ML-r2SCAN+rVV10 predicts that F-43m VFeSb(110) on Pm-3n Mo3Ge(100) has a shortest distance across of 2.4 Å.
ML-r2SCAN+rVV10 gives Fm-3m Ir(110) on P42/mnm Ti2N(110) a shortest distance across of 2.4 Å.
ML-r2SCAN+rVV10 predicts that cubic Cs₂SnCl₆(111)/monoclinic YNbO₄(010) has a shortest distance across of 3.1 Å.
ML-r2SCAN+rVV10 predicts that rhombohedral NaN₃(01-12)/orthorhombic Sr₃GeO(010) has a shortest distance across of 2.4 Å.
ML-r2SCAN+rVV10 predicts that hexagonal Mg(0001)/cubic PbS(100) has a shortest distance across of 2.5 Å.
ML-r2SCAN+rVV10 predicts that tetragonal Ca₄Bi₂O(001)/cubic BaTe(100) has a shortest distance across of 3.2 Å.
ML-r2SCAN+rVV10 gives cubic ScAl₃(110)/tetragonal CrO₂(100) a shortest distance across of 1.8 Å.
ML-r2SCAN+rVV10 predicts that tetragonal SnO(001)/cubic Cu₃TaTe₄(100) has a shortest distance across of 2.6 Å.
ML-r2SCAN+rVV10 predicts that tetragonal CoSn₂(110)/cubic Rb₂Se(110) has a shortest distance across of 2.6 Å.
ML-r2SCAN+rVV10 predicts that orthorhombic Ba₂ZnSb₂(010)/tetragonal HgI₂(001) has a shortest distance across of 3.2 Å.
ML-r2SCAN+rVV10 predicts that R-3c Zr3O(11-23) on P21/c LaTaO4(100) has a shortest distance across of 2.1 Å.
ML-r2SCAN+rVV10 predicts that trigonal Ge₂Sb₂Te₅(0001)/monoclinic La₂SiO₅(10-1) has a shortest distance across of 3.0 Å.
ML-r2SCAN+rVV10 predicts that P-3m1 PtTe2(0001) on Cmc21 Rb2S3(110) has a shortest distance across of 3.3 Å.
ML-r2SCAN+rVV10 predicts that I4/mcm Mo5Si3(110) on Fm-3m K2SnCl6(100) has a shortest distance across of 2.5 Å.
ML-r2SCAN+rVV10 gives cubic Fe(100)/monoclinic YNbO₄(22-1) a shortest distance across of 1.9 Å.
ML-r2SCAN+rVV10 gives hexagonal Mg(0001)/cubic V(100) a shortest distance across of 2.8 Å.
ML-r2SCAN+rVV10 predicts that cubic Ag₃PO₄(100)/tetragonal MoO₂(001) has a shortest distance across of 2.0 Å.
ML-r2SCAN+rVV10 gives tetragonal CdZnTe₂(100) [zincblende (110)]/hexagonal CaAgAs(10-10) a shortest distance across of 2.5 Å.
ML-r2SCAN+rVV10 predicts that tetragonal CuAl₂(110)/rhombohedral CuRhO₂(01-12) has a shortest distance across of 1.8 Å.
ML-r2SCAN+rVV10 gives rhombohedral CsICl₂(01-12)/tetragonal ZrO₂(100), fit 2 a shortest distance across of 2.7 Å.
ML-r2SCAN+rVV10 predicts that P-4m2 InGaSb2(100) [zincblende (110)] on Fd-3m LuRh2(111) has a shortest distance across of 2.5 Å.
ML-r2SCAN+rVV10 gives cubic TiN(100)/monoclinic ZrS₃(001) a shortest distance across of 2.6 Å.
ML-r2SCAN+rVV10 predicts that hexagonal CdS(10-10)/rhombohedral RbLuS₂(0001) has a shortest distance across of 3.4 Å.
ML-r2SCAN+rVV10 gives Fm-3m Fe3Si(100) on Fm-3m NbN(100) a shortest distance across of 2.0 Å.